Properties predicted by machine learning for known or invented materials.

Calculations on (O2)AgF6 (P-1) with ML-r2SCAN+rVV10 yield a hole mass of 3 mₑ.
Calculations on orthorhombic Bi4F4Mg8S3Se9 (Cmmm) with ML-DFT-r2SCAN yield a hole mass of 0.4 mₑ.
Calculations on orthorhombic ordered Sn0.5Ge0.5Se (Pmn2_1) with ML-r2SCAN+rVV10 yield a hole mass of 0.4 mₑ.
With ML-r2SCAN+rVV10, we obtain for tetragonal AgHg2InSe4 (I-4) a hole mass of 0.7 mₑ.
With ML-r2SCAN+U, we obtain for CoAs2Te2O10 (P-1) a hole mass of 9 mₑ.
Calculations on triclinic Ge15K15N3O5Zn (P-1) with ML-r2SCAN+rVV10 yield a hole mass of 2.4 mₑ.
Calculations on orthorhombic Cu2F15Ga3Ra (Ama2) with ML-r2SCAN+U yield a hole mass of 33 mₑ.
With ML-DFT-r2SCAN, we obtain for monoclinic BrNd2O10PdSr2 (C2) a hole mass of 11 mₑ.
With ML-r2SCAN+rVV10, we obtain for tetragonal LiNa2S4Sb (I-42m) a hole mass of 1.6 mₑ.
Calculations on rhombohedral Li2Pb2Te3 (R-3m) with ML-r2SCAN+rVV10 yield a hole mass of 0.4 mₑ.
With ML-DFT-r2SCAN, we obtain for rhombohedral Al2N2O5P2 (R-3m) a hole mass of 2.0 mₑ.
With ML-r2SCAN+U, we obtain for triclinic Cd2Co3O8 (P-1) a hole mass of 3.2 mₑ.